Estimates, from a fitted model

MgZn7Te8? ML-estimated direct gap is 2.42 eV.
By comparison, the ML-estimated Debye temperature of PbRu<sub>2</sub>Yb is 200 K.
Note that the room-temperature ML-estimated melting temperature of Pnnm B<sub>4</sub>Mo is 2508 K.
Key facts about Ga<sub>0.4</sub>Al<sub>0.6</sub>H<sub>9</sub>C<sub>3</sub> [P4<sub>2</sub>/n]
• ML-estimated melting temperature: 302 K
scandium hexaboride (ML-estimated workfunction: 4.22 electron-volts)
Here we consider NClO3 (P21/m), which has an ML-estimated refraction index of 1.6.
Table 1. Selected properties of CsSm2Ag9Te8. ML-estimated thermal conductivity: 0.00394 W/(cm K)
LiBiSe2 is described by an ML-estimated ionization energy of 5.44 eV.
In contrast, Cu<sub>0.5</sub>GePb<sub>1.75</sub>S<sub>3.5</sub>Te<sub>0.5</sub> has an ML-estimated melting point of 1100 kelvins.
The ML-estimated ionization energy of CdKSb has a value of 3.34 eV.
The ML-estimated atomic volume of As<sub>3</sub>Cs<sub>3</sub>In<sub>2</sub>S<sub>12</sub> is generally given as 27.5 Å³.
RT ML-estimated index of refraction of Na2CaMo2O8: 1.8